Tl2PaTaO6 in #225 by ML-DFT (r2SCAN) => hole mass 0.7 mₑ
Zn2SiO4 in #62 by ML-DFT (r2SCAN) => hole mass 2.9 mₑ
Mg2Sc6NiS8O4 in #9 by ML-r²SCAN+U => hole mass 2.9 mₑ
C10H13AgO2S2 in P-1 by ML-r²SCAN+rVV10 => hole mass 5 mₑ